rhombohedral W3PdGa4 in R3
functional: ML-r²SCAN
longitudinal sound speed: 4.9 km/s

monoclinic YBi3S6 in P21/m
functional: ML-r2SCAN+rVV10
longitudinal sound speed: 3.5 km/s

tetragonal CeZnBi2 in P4/nmm
functional: ML-r²SCAN
longitudinal sound speed: 3.0 km/s

monoclinic Tm2NbN2 in C2/m
functional: ML-r²SCAN
longitudinal sound speed: 5.4 km/s

orthorhombic Y6InSi2 in Immm
functional: ML-r²SCAN
longitudinal sound speed: 4.9 km/s

tetragonal Sr2MgRh4Zn3 in P-4m2
functional: ML-r²SCAN
longitudinal sound speed: 4.3 km/s

tetragonal Sr2Pt4ZnCu3 in P-4m2
functional: ML-r²SCAN
longitudinal sound speed: 3.8 km/s

hexagonal InZr4N2Sb in P-6m2
functional: ML-r²SCAN
longitudinal sound speed: 5.6 km/s